| formula | method | remark | predicted Tauc gap energy ET [eV] |
|---|---|---|---|
| a-Hf–Al–Sc–O (21.4 at.% Hf, 11.8 at.% Al, 2.5 at.% Sc and 64.3 at.% O) | ML-r2SCAN with HSE06's shift | a learned potential made the glass; this method failed a lab check | 5.64 |
| a-B–La–O (23.6 at.% B, 16.4 at.% La and 60 at.% O) | ML-r2SCAN with HSE06's shift | a learned potential made the glass; this method failed a lab check | 6.32 |
| amorphous Nb29Sb27Se44 | ML-r2SCAN with HSE06's shift | a learned potential made the glass; this method failed a lab check | 1.50 |
| amorphous Na37Se63 | ML-r2SCAN with HSE06's shift | a learned potential made the glass; this method failed a lab check | 1.74 |
| a-Al–Si–K–O (25.9 at.% Al, 10.8 at.% Si, 1.9 at.% K and 61.4 at.% O) | ML-r2SCAN with HSE06's shift | a learned potential made the glass; this method failed a lab check | 5.91 |
| a-Si–Ca–Al–O–N (25.7 at.% Si, 9.1 at.% Ca, 6.6 at.% Al, 35.2 at.% O and 23.4 at.% N) | ML-r2SCAN with HSE06's shift | a learned potential made the glass; this method failed a lab check | 5.24 |
| a-Al–B–O (32.8 at.% Al, 7.2 at.% B and 60 at.% O) | ML-r2SCAN with HSE06's shift | a learned potential made the glass; this method failed a lab check | 5.90 |
| a-Ta–Zr–Mg–O (22.4 at.% Ta, 5.2 at.% Zr, 3.1 at.% Mg and 69.4 at.% O) | ML-r2SCAN with HSE06's shift | a learned potential made the glass; this method failed a lab check | 4.74 |
| amorphous Al39Ni22Zr20Hf19 oxynitride with 50% N | ML-r2SCAN with HSE06's shift | a learned potential made the glass; this method failed a lab check | 3.33 |
| a-Si–Mg–B–O (18.3 at.% Si, 16.7 at.% Mg, 4.8 at.% B and 60.3 at.% O) | ML-r2SCAN with HSE06's shift | a learned potential made the glass; this method failed a lab check | 6.12 |
| a-Si–Al–B–O–N (29.4 at.% Si, 7.5 at.% Al, 2.4 at.% B, 35.3 at.% O and 25.5 at.% N) | ML-r2SCAN with HSE06's shift | a learned potential made the glass; this method failed a lab check | 5.32 |
| a-Pb–La–Hf–O (15.5 at.% Pb, 14.3 at.% La, 11 at.% Hf and 59.1 at.% O) | ML-r2SCAN with HSE06's shift | a learned potential made the glass; this method failed a lab check | 3.07 |
| amorphous Sn15Ga18Ge3Se64 | ML-r2SCAN with HSE06's shift | a learned potential made the glass; this method failed a lab check | 1.14 |
| a-WGeSiS (atomic ratio W:Ge:Si:S = 37:14:29:20) | ML-r2SCAN with HSE06's shift | a learned potential made the glass; this method failed a lab check | 2.15 |
| a-Ta–Ge–Zn–O (15.4 at.% Ta, 9.7 at.% Ge, 8.4 at.% Zn and 66.4 at.% O) | ML-r2SCAN with HSE06's shift | a learned potential made the glass; this method failed a lab check | 4.80 |
| a-Hf–Ti–Al–La–O (21 at.% Hf, 6.6 at.% Ti, 4.1 at.% Al, 2.8 at.% La and 65.5 at.% O) | ML-r2SCAN with HSE06's shift | a learned potential made the glass; this method failed a lab check | 4.39 |
| a-GeTeSe (atomic ratio Ge:Te:Se = 37:35:28) | ML-r2SCAN with HSE06's shift | a learned potential made the glass; this method failed a lab check | 0.71 |
| amorphous Al54Sc46 oxide | ML-r2SCAN with HSE06's shift | a learned potential made the glass; this method failed a lab check | 5.75 |
| a-Ta–Zn–O (27.6 at.% Ta, 1.8 at.% Zn and 70.7 at.% O) | ML-r2SCAN with HSE06's shift | a learned potential made the glass; this method failed a lab check | 4.66 |
| amorphous Si64Zr36 oxynitride with 47% N | ML-r2SCAN with HSE06's shift | a learned potential made the glass; this method failed a lab check | 3.70 |
| a-Si–Ge–W–O–N (23.2 at.% Si, 8.1 at.% Ge, 5.5 at.% W, 31.6 at.% O and 31.6 at.% N) | ML-r2SCAN with HSE06's shift | a learned potential made the glass; this method failed a lab check | 3.65 |
| a-GeSeS (atomic ratio Ge:Se:S = 45:24:31) | ML-r2SCAN with HSE06's shift | a learned potential made the glass; this method failed a lab check | 1.21 |
| a-Si–Ti–Hf–Zr–O (13.3 at.% Si, 11.7 at.% Ti, 6.3 at.% Hf, 2 at.% Zr and 66.7 at.% O) | ML-r2SCAN with HSE06's shift | a learned potential made the glass; this method failed a lab check | 4.46 |
| a-Zr–Si–Al–O (29 at.% Zr, 2.7 at.% Si, 2 at.% Al and 66.3 at.% O) | ML-r2SCAN with HSE06's shift | a learned potential made the glass; this method failed a lab check | 5.17 |
| a-GeSiSe (atomic ratio Ge:Si:Se = 33:35:32) | ML-r2SCAN with HSE06's shift | a learned potential made the glass; this method failed a lab check | 1.03 |
| amorphous Nb66Ta27W7 oxide | ML-r2SCAN with HSE06's shift | a learned potential made the glass; this method failed a lab check | 4.14 |
| a-Si–Y–B–O–N (33.4 at.% Si, 2.3 at.% Y, 1.9 at.% B, 41.2 at.% O and 21.2 at.% N) | ML-r2SCAN with HSE06's shift | a learned potential made the glass; this method failed a lab check | 5.16 |
| a-GeAsPSe (atomic ratio Ge:As:P:Se = 16:6:11:67) | ML-r2SCAN with HSE06's shift | a learned potential made the glass; this method failed a lab check | 1.67 |
| a-Ti–Al–Hf–O (19.9 at.% Ti, 9.1 at.% Al, 5.9 at.% Hf and 65.2 at.% O) | ML-r2SCAN with HSE06's shift | a learned potential made the glass; this method failed a lab check | 4.16 |
| a-B–Lu–O (38 at.% B, 2 at.% Lu and 60 at.% O) | ML-r2SCAN with HSE06's shift | a learned potential made the glass; this method failed a lab check | 7.61 |
| a-ZrGeSbSe (atomic ratio Zr:Ge:Sb:Se = 11:7:47:35) | ML-r2SCAN with HSE06's shift | a learned potential made the glass; this method failed a lab check | 0.66 |
| a-La–B–Zr–Ba–O (18.3 at.% La, 9.7 at.% B, 8.2 at.% Zr, 2.7 at.% Ba and 61.1 at.% O) | ML-r2SCAN with HSE06's shift | a learned potential made the glass; this method failed a lab check | 5.38 |